Rough figures, taken from calculations and perturbed at random

approximate HSE06 predicts that a nearest-neighbor pair of an extra, interstitial oxygen atom and indium on the gallium site in monoclinic Ga2O3 has a pair binding energy for a Fermi level at the conduction band's bottom of 0.16 eV.

approximate HSE06 gives the F_O-Ti_Hf pair in zircon-type HfSiO4 a binding energy for F_O(+1) + Ti_Hf(0) → F_O–Ti_Hf(+1) of -0.05 eV.

approximate HSE06 predicts that In replacing a Hf atom in HfO2 (space group Pca21) has a ε(0/-1) measured down from the conduction band edge of 5.45 eV.

approximate HSE06 predicts that an empty S lattice site directly beside Al at a site normally held by Zn in zinc-blende ZnS has a location of ε(+3/+1) above the valence band edge of 1.41 eV.

approximate HSE06 predicts that Te on Si's site next to interstitial C in diamond cubic Si (space group Fd-3m) has a binding energy (positive if they attract) (Fermi level at the valence band's top) of 0.54 eV.

approximate HSE06 predicts that the Sc_Mg-V_Mg complex in periclase (MgO) has a neutral-state association energy of 6.83 eV.

approximate r2SCAN predicts that Ru(i) with charge +1 in SrTiO3 (space group I4/mcm) (tetragonal, unpaired electrons: 1) (remark: The search reached its limit of time before it had tried every likely hop, so a lower path is likelier than usual; The lowest form's or the saddle's largest moves, in the smaller cell and then in HSE06, add up to over 0.8 Å, so HSE06's value is less sure) has a diffusion barrier (in all three dimensions) of 2.24 eV.

approximate HSE06 predicts that a nearest-neighbor pair of Sn at a Zn site and a S_O substitution in wurtzite ZnO (space group P63mc) has a binding energy of the complex formed via S_O(0) + Sn_Zn(+2) → S_O–Sn_Zn(+2) of 0.27 eV.

approximate HSE06 gives a nearest-neighbor pair of silicon on the germanium site and a Ga_Ge substitution in rutile GeO2 (space group P42/mnm) a Fermi-level-dependent binding energy at mid-gap of 0.2 eV.

approximate HSE06 gives the Be_Si-P_Si pair in 4H-SiC a pair binding energy (Be_Si(-2) + P_Si(+1) → Be_Si–P_Si(-1)) of 0.81 eV.

approximate HSE06 predicts that a vacancy left by a missing La atom and one Hf atom in place of a host Al atom side by side in rhombohedral perovskite LaAlO3 (remark: the host may rearrange around Hf_Al–v_La(+2); a lower state of Hf_Al–v_La(+2) may be missing) has a binding energy for Hf_Al(+1) + v_La(+1) → Hf_Al–v_La(+2) of 0.81 eV.

approximate HSE06 predicts that the Ca_Al substitutional defect paired with a single Ge atom replacing Al at nearest-neighbour distance in sapphire (Al2O3) (remark: some electrons of Ca_Al–Ge_Al(-3) may be the host's own) has a -2/-3 level relative to the VBM of 7.63 eV.

approximate HSE06 gives interstitial silver diffusion in In2O3 (space group Ia-3) (bixbyite, charge +1) a migration barrier (in all three dimensions) of 0.47 eV.

approximate HSE06 gives the C_Si-C_Si pair in α-quartz SiO2 (remark: C_Si–C_Si(0) may not be converged) a position of the +1/0 level above the VBM of 2.29 eV.

approximate HSE06 predicts that the Mn_Ga-Ga_i complex in wurtzite GaN (remark: Mn_Ga–Ga_i(+2) has rearranged away from the named sites) has a binding energy associated with Mn_Ga(-1) + Ga_i(+3) → Mn_Ga–Ga_i(+2) of 3.52 eV.

approximate HSE06 predicts that the first-neighbour pair formed by substitutional O on the N site and one C atom in place of a host N atom in sinoite (Si2N2O) (remark: C_N–O_N(0) has rearranged away from the named sites) has a 0/-2 level relative to the VBM of 5.19 eV.

approximate HSE06 predicts that Al on Zn's site next to a vacancy of Zn in zinc-blende ZnSe has a binding energy (positive if they attract) (Al_Zn(+1) + v_Zn(-2) → Al_Zn–v_Zn(-1)) of 1.17 eV.

approximate HSE06 gives a vacancy on the Ge site in zinc-blende SiGe (an ordered alloy) (remark: v_Ge(-1) can rearrange into a lower defect; v_Ge(-2) can rearrange into a lower defect) a -1/-2 thermodynamic level (from VBM) of 1.3 eV.

approximate HSE06 gives Mg on Hf's site next to Sr on Hf's site in Hf0.5Zr0.5O2 in hafnia's polar orthorhombic form, with Hf and Zr in alternate (001) planes (remark: the host may rearrange around Mg_Hf–Sr_Hf(+2); the host may rearrange around Mg_Hf(+1); a lower state of Mg_Hf(+1) may be missing; the host may rearrange around Sr_Hf(+1)) a binding energy (positive if they attract) (Mg_Hf(+1) + Sr_Hf(+1) → Mg_Hf–Sr_Hf(+2)) of 1.21 eV.

approximate HSE06 predicts that the Be_Al-V_N pair in wurtzite AlN (space group P63mc) has a transition level for +2/+1 relative to the VBM of 1.76 eV.

approximate HSE06 gives P in place of one In atom beside a P atom occupying an In site in ZB InP an association energy for P_In(0) + P_In(0) + 2 e⁻ → P_In–P_In(-2) of 0.92 eV.

approximate HSE06 predicts that Cl on O's site next to La on Zr's site in monoclinic ZrO2 has an energy lowering upon pairing, Cl_O(+1) + La_Zr(-1) → Cl_O–La_Zr(0) of 0.25 eV.